crystal, space group, system, functional, remark, Ec − ε(1+/0) [eV]
YF3, "Pnma, No. 62", Zr-on-Y substitution, ML-HSE06 hybrid DFT, further charges may be stable, 3.0